These calculated values have been blurred a little, so none is exact.

Approximate HSE06 hybrid DFT Ec − ε(-/2-) for the (Hf_{Si} + Mg_{Si}) complex in β-Si3N4: about 3.89 eV.
Using approximate HSE06 hybrid DFT, we find that the ε(2-/3-) − Ev for the (F_{O} + Zr_{Al}) complex in alpha-Al2O3 (remark: some electrons of F_O–Zr_Al(-3) may be the host's own) is about 8.08 eV.
Checked the approximate r2SCAN meta-GGA interfacial segregation energy relative to bulk GaAs for the Se-on-As substitutional defect at the interface of Al0.5Ga0.5As on (001)-oriented GaAs (at a coverage of 1.56 × 10¹⁴ atoms cm⁻²) and got -0.06 eV.
The migration barrier in all three dimensions obtained with approximate HSE06 hybrid DFT for silicon diffusing interstitially in corundum Al2O3 (R-3c, charge state +4) (remark: r2SCAN's barrier changed by +0.51 eV from the smaller supercell to the larger, so it may not be converged in the cell's size) is about 3.1 eV.
At the approximate r2SCAN meta-GGA level, the dopant energy in bulk In0.5Ga0.5P relative to bulk GaAs for Al in place of Ga or In at the interface of In0.5Ga0.5P on GaAs(001) (1.56×10¹⁴ per cm²) is -0.19 eV.
Modelling B for Si in the film (site 12, with 4 Ti and 4 Si as neighbours) at a contact of amorphous Ti0.33Si0.67 on Si, sample 1 with approximate r²SCAN (Ansatz, on VASP's structure), one finds that the segregation energy relative to the bulk is about -0.84 eV.
The approximate r2SCAN meta-GGA prediction for the activation energy of the diffusion coefficient of niobium-vacancy-assisted migration of niobium-site copper in bcc Nb (Im-3m) is 4.0 eV.
[approximate HSE06 + spin-orbit coupling] The valence band offset of In0.6875Ga0.3125As with respect to AlAs0.5625Sb0.4375 for the In0.6875Ga0.3125As/AlAs0.5625Sb0.4375 heterojunction, pseudomorphic on InP(001) is about 0.11 eV.
